* ZrMgSeS₃ in Pmn2₁, orthorhombic: ML-r²SCAN+rVV10 (remark: without LO-TO splitting) maximum zone-center phonon frequency (no LO-TO splitting) 416 cm⁻¹
* K₀.₅Na₀.₅NbO₃–Ba₀.₅Pb₀.₅SnO₃ heterointerface (substrate: Sr₀.₅Pb₀.₅Sn₀.₇₅Ti₀.₂₅O₃(001)): an ML model of a dielectric-dependent hybrid+SOC (remark: this method failed a lab check) conduction band offset of Ba₀.₅Pb₀.₅SnO₃ with respect to K₀.₅Na₀.₅NbO₃ 0.1 eV
* GaVZn₂ in R3m, rhombohedral: ML-r2SCAN meta-GGA predicted E_gap 0.0 eV
* Si-Ca-O-N glass (cation ratio Si:Ca = 67:33, N/(N+O) = 0.34): ML-r²SCAN with HSE06's shift (remark: a learned potential made the glass; this method failed a lab check) predicted optical band gap (Tauc) 5.3 eV
* Rb₂YbI₄(103) surface in I4/mmm, tetragonal: ML-r²SCAN+rVV10 valence band maximum below the vacuum level 3.0 eV
* CaGa2O4 in P21: ML-r2SCAN meta-GGA valence-band hole effective mass 6 m_e
* stannite-type Cu₂CdSnTe₄, interstitial Cu diffusion, ion charge: 1, path: the easiest: ML-HSE06 on a learned potential's paths diffusion energy barrier 0.3 eV
* PrErSb6Te12 in I-4m2, Sb vacancy: ML-r²SCAN+rVV10 with HSE06 band edges (remark: further charges may be stable; 4f levels left out) (0/-1) charge transition level above the VBM 0.0 eV
* Sr₄SbAsTe in I4mm, tetragonal, Ho_Sr center: ML-HSE06 hybrid DFT (remark: further charges may be stable; 4f levels left out) (+1/0) charge transition level above the VBM 1.6 eV
* Ni₄Ta₂O₉ in P3̄c1, trigonal, carriers: electrons: ML-HSE06 with spin-orbit coupling where it matters, over all directions electron effective mass m* 6 m_e
* cubic GaP (110)/chalcopyrite CuInTe₂ (110) heterointerface: ML-r²SCAN+rVV10 with HSE06 band edges valence band offset of GaP with respect to CuInTe₂ -0.5 eV
* Sc₈H₆O₆Ag in P1̄, triclinic: ML-r²SCAN+rVV10 (remark: without LO-TO splitting) maximum zone-center phonon frequency (no LO-TO splitting) 1250 cm⁻¹
* In₀.₃₇₅Al₀.₆₂₅As₀.₅₆₂₅Sb₀.₄₃₇₅–In₀.₃₁₂₅Ga₀.₆₈₇₅As heterointerface (substrate: In₀.₅₅₅Ga₀.₄₄₅As(001)): ML-HSE06+SOC (remark: this method failed a lab check) valence band offset of In₀.₃₇₅Al₀.₆₂₅As₀.₅₆₂₅Sb₀.₄₃₇₅ with respect to In₀.₃₁₂₅Ga₀.₆₈₇₅As 0.1 eV
* Ca4La6O19 in I23: ML-r2SCAN meta-GGA ε(0) 18
* KNbO₃–Ba₀.₅Sr₀.₅Hf₀.₇₅Ti₀.₂₅O₃ heterointerface (substrate: SrZrO₃(001)): an ML model of a dielectric-dependent hybrid+SOC (remark: this method failed a lab check) conduction band offset of Ba₀.₅Sr₀.₅Hf₀.₇₅Ti₀.₂₅O₃ with respect to KNbO₃ 1.4 eV
* Li₃CdCl₅ in I4/mcm, tetragonal: ML-HSE06 hybrid DFT predicted E_gap 5.0 eV
* Hf₀.₅₂La₀.₃₂Si₀.₁₆Ox glass: ML-r²SCAN+rVV10 (remark: a learned potential made the glass) density (d) 7.3 g cm⁻³
* Ta₂Cu₆Ni₄AgS₁₅ in I4̄m2, tetragonal: ML-r²SCAN+rVV10 formation energy per atom -0.5 eV atom⁻¹
* CoSi₂ (111) contact to single-layer PtS₂: ML-r²SCAN+rVV10 energy per unit area to separate the interface into unrelaxed slabs 0.6 J m⁻²
* Ra₂Ir(OH)₈ in P2₁/c, monoclinic: ML-r²SCAN and HSE06 clamped-ion dielectric permittivity ε(∞) 3.0
* CrRu₃Ir₁₂ in P4/mmm, tetragonal: ML-r2SCAN meta-GGA bulk modulus B 354 GPa
* ordered Hg₀.₂₅Mg₀.₇₅Te in P4̄m2, tetragonal, Te_Mg center: ML-r²SCAN+rVV10 with HSE06 band edges (remark: further charges may be stable) (+1/0) charge transition level above the VBM 0.6 eV
* Ge₂TaO₆(011̄2) surface in R3̄, rhombohedral: ML-r2SCAN meta-GGA specific surface energy 0.6 J m⁻²
* Al₃SbTe₃S in R3̄, rhombohedral: ML-HSE06 hybrid DFT predicted E_gap 1.7 eV